| compound | symmetry | theory | effective mass of a hole (m*$_h$) [mₑ] |
|---|---|---|---|
| tetragonal La$_2$Mg$_2$AsPO$_2$ | No. 99 | ML-DFT-r2SCAN | 0.6 |
| C6H4ClNO3 | P21/c | ML-r²SCAN+rVV10 | 6 |
| triclinic C$_{15}$H$_{16}$AlN$_3$O | No. 2 | ML-r²SCAN+rVV10 | 7 |
| triclinic C$_{11}$H$_{18}$N$_4$Te$_5$SZn | No. 2 | ML-r²SCAN+rVV10 | 2.7 |
| triclinic Fr$_2$Nb$_2$Zn$_2$CuF$_{18}$ | No. 2 | ML-DFT-r2SCAN | 39 |
| trigonal HgGa$_2$S$_2$ | No. 154 | ML-r²SCAN+rVV10 | 0.7 |
| monoclinic Bi$_4$O$_5$I$_2$ | No. 4 | ML-DFT-r2SCAN | 2.3 |
| Y2Sn2Se5 | P-3m1 | ML-r²SCAN+rVV10 | 0.4 |
| triclinic PH$_4$C$_5$NO | No. 2 | ML-r²SCAN+rVV10 | 5 |
| orthorhombic K$_2$Pu$_3$O$_8$(SeO$_3$)$_2$ | No. 20 | ML-DFT-r2SCAN | 9 |
| monoclinic Ba$_3$YSb$_3$ | No. 15 | ML-r²SCAN+rVV10 | 0.5 |
| monoclinic Sr$_{21}$Sm$_2$O$_{24}$ | No. 10 | ML-DFT-r2SCAN | 2.2 |
| hexagonal Ba$_{16}$OTe$_{15}$ | No. 178 | ML-DFT-r2SCAN | 1.4 |
| Sr4N2ICl | R-3m | ML-r²SCAN+rVV10 | 13 |
| orthorhombic Y$_2$ZrS$_5$ | No. 63 | ML-r²SCAN+rVV10 | 0.8 |
| C2H2AgBrN2Se2 | P212121 | ML-r²SCAN+rVV10 | 3 |
| orthorhombic MgRu$_2$Te$_5$ | No. 31 | ML-r²SCAN+rVV10 | 0.9 |
| rhombohedral Rb$_4$HgF$_6$ | No. 167 | ML-DFT-r2SCAN | 18 |
| K8SnSb4 | Fd-3m | ML-DFT-r2SCAN | 4 |
| monoclinic Cu$_2$MnF$_9$ | No. 5 | ML-r²SCAN+U | 3 |
| trigonal K$_3$BiP$_2$O$_8$ | No. 164 | ML-DFT-r2SCAN | 2.5 |
| orthorhombic MgCa$_3$S$_4$ | No. 44 | ML-DFT-r2SCAN | 1.0 |
| rhombohedral ordered Cd$_{0.8}$Zn$_{0.2}$Se | No. 160 | ML-r²SCAN+rVV10 | 0.8 |
| monoclinic K$_4$La$_3$InSe$_8$ | No. 8 | ML-r²SCAN+rVV10 | 1.8 |